Estimates, from a fitted model

Columns: ML-estimated enthalpy of formation from the elements [eV/atom]; ML-estimated total thermal conductivity [W/(m K)]
Cs2CuCl1.8Br2.2 = -1.57 0.67
Si4Ni17 = -0.36 27
NbCo2Ge = -0.39 16
Mg3In2N4 = -0.57 10
Ho3BiO6 (space group R-3) = -3.19 1.8
La3Ni13B2 = -0.34 25
LuTi4 (space group I4/m) = -0.03 13
AgSe = -0.10 2.3